# Output of a DFT surrogate for materials that may not exist

ML-r2SCAN+U and HSE06 run on trigonal InUVF6 (indium uranium vanadium fluoride) in No. 149 finished: maximum d_33 over all directions = 9.8 pC/N